Within ML-r2SCAN+rVV10 shifted to the HSE06 gap, Cl2Ge12H26O4PdSc2 in P-1 is found to have a zero-frequency electronic refractive index of 2.09.

F6LiW in P-1 was studied in ML-r2SCAN+U shifted to the HSE06 gap, where its zero-frequency electronic refractive index equals 1.569.

As6O25Sr10 in P3 was studied in ML-r2SCAN shifted to the HSE06 gap, where its zero-frequency electronic refractive index equals 1.70.

H4Mg2Ni in Imm2 was studied in ML-r2SCAN shifted to the HSE06 gap, where its zero-frequency electronic refractive index equals 2.55.

Within ML-r2SCAN shifted to the HSE06 gap, As2HfO8Sr in P-3 is found to have a zero-frequency electronic refractive index of 1.73.

SrPb(OH)2Br2 in Cm was studied in ML-r2SCAN shifted to the HSE06 gap, where its zero-frequency electronic refractive index equals 1.94.

AsCl8H2Rb in P-1 was studied in ML-r2SCAN+rVV10 shifted to the HSE06 gap, where its zero-frequency electronic refractive index equals 1.79.

C3O9Pb2Rb2 in Amm2 was studied in ML-r2SCAN shifted to the HSE06 gap, where its zero-frequency electronic refractive index equals 1.77.

Within ML-r2SCAN shifted to the HSE06 gap, Ba2F2O4Te in C2/c is found to have a zero-frequency electronic refractive index of 1.72.

C12H18Cl2N2O2 in P-1 was studied in ML-r2SCAN+rVV10 shifted to the HSE06 gap, where its zero-frequency electronic refractive index equals 1.72.

Within ML-r2SCAN shifted to the HSE06 gap, In2Nb12O33Ti in Cmmm is found to have a zero-frequency electronic refractive index of 2.35.

Within ML-r2SCAN+rVV10 shifted to the HSE06 gap, C10H10Cl2N2O4 in P21/c is found to have a zero-frequency electronic refractive index of 1.76.

Within ML-r2SCAN shifted to the HSE06 gap + SOC, Cl3SnSr in Pnma is found to have a zero-frequency electronic refractive index of 2.00.

F6NpV in P-1 was studied in ML-r2SCAN+U shifted to the HSE06 gap, where its zero-frequency electronic refractive index equals 1.64.

Within ML-r2SCAN+rVV10 shifted to the HSE06 gap, C12H9NO4S2 in P-1 is found to have a zero-frequency electronic refractive index of 1.84.

Within ML-r2SCAN shifted to the HSE06 gap, AuCl5Mg in P-1 is found to have a zero-frequency electronic refractive index of 1.97.

Within ML-r2SCAN+rVV10 shifted to the HSE06 gap, Cl10ORu2Tl4 in I4/mmm is found to have a zero-frequency electronic refractive index of 2.40.

AtKO2S in Pmmn was studied in ML-r2SCAN+rVV10 shifted to the HSE06 gap, where its zero-frequency electronic refractive index equals 2.12.

SrSeO4 in P21/c was studied in ML-r2SCAN shifted to the HSE06 gap, where its zero-frequency electronic refractive index equals 1.71.

Within ML-r2SCAN+rVV10 shifted to the HSE06 gap, BrMnS2Sb in C2/m is found to have a zero-frequency electronic refractive index of 2.79.

Within ML-r2SCAN shifted to the HSE06 gap, CaF10Zn4 in I4/mmm is found to have a zero-frequency electronic refractive index of 1.500.

Co2H9K3 in P63/mmc was studied in ML-r2SCAN shifted to the HSE06 gap, where its zero-frequency electronic refractive index equals 1.71.

BrCl2Na7O2 in I4/mmm was studied in ML-r2SCAN shifted to the HSE06 gap, where its zero-frequency electronic refractive index equals 1.60.

Within ML-r2SCAN+U shifted to the HSE06 gap, Ni2Fe3Ta(PO4)6 in R3 is found to have a zero-frequency electronic refractive index of 1.79.

NpPuRb2Se4 in P2/m was studied in ML-r2SCAN+rVV10 shifted to the HSE06 gap, where its zero-frequency electronic refractive index equals 2.40.

Within ML-r2SCAN shifted to the HSE06 gap, CuGaS4Ti2 in I-4 is found to have a zero-frequency electronic refractive index of 3.46.

Within ML-r2SCAN+rVV10 shifted to the HSE06 gap, Tl2PtBrF3 in Amm2 is found to have a zero-frequency electronic refractive index of 2.01.

Within ML-r2SCAN+U shifted to the HSE06 gap, F6MnSnTl in P312 is found to have a zero-frequency electronic refractive index of 1.63.

Within ML-r2SCAN shifted to the HSE06 gap + SOC, Br2Ca in Pbca is found to have a zero-frequency electronic refractive index of 1.80.

Within ML-r2SCAN+rVV10 shifted to the HSE06 gap, OSSr2 in Cmc21 is found to have a zero-frequency electronic refractive index of 1.97.

SmY3HfZrGeO11 in P-1 was studied in ML-r2SCAN shifted to the HSE06 gap, where its zero-frequency electronic refractive index equals 2.08.

CsInSb in C2/m was studied in ML-r2SCAN+rVV10 shifted to the HSE06 gap, where its zero-frequency electronic refractive index equals 3.32.